Read every value below as a machine-learned estimate of what the stated method would give, not as a calculation or measurement. Some random noise has been added.

Note that the ML-predicted r2SCAN segregation energy for interstitial H located at the Si(111)/TiGe2 boundary (remark: an idealized interface) is -1.63 eV.
Going by ML-predicted r2SCAN, the relaxed separation work (lower of the values for leaving the impurity on the film or on the substrate) for a layer of Bi(0001) on a substrate of Ta2Si(101) (CuAl2 structure) with Mn at an areal density of 7.4 nm^-2 sandwiched between them (remark: not checked against measurements) should be 1.7 J/m².
The value we adopt for the ML-predicted HSE06 pair binding energy of one Cd atom in place of a host In atom as a nearest neighbour of interstitial Nb in InGaAs2 (remark: all defects neutral) is 1.26 eV.
Density functional theory with ML-predicted r2SCAN puts the relaxed film-substrate work of separation for the Cu(111)/TiSi-ended Mn5Si3-type Ti5Si3(0001) interface after the addition of 8.4e14 atoms/cm² of B (remark: not checked against measurements) at 3.4 J/m².
The ML-predicted r2SCAN+rVV10 work of separation (relaxed, with the impurity staying on whichever surface gives the lower energy) for the Ru(0001)/baddeleyite-type ZrO2(-111) boundary decorated with 2.3 atoms/nm² of Zr (remark: this method failed a lab check: a work of adhesion's change between two substrates) is 1.7 J/m².
Checked the ML-predicted HSE06 attachment energy (one extra neutral interstitial joining a neutral cluster, positive if bound) for the defect in Si (Fd-3m) made by adding an extra Cu atom between lattice sites to a vacant site bordered by three In in substitutional positions and got about 1.4 eV.
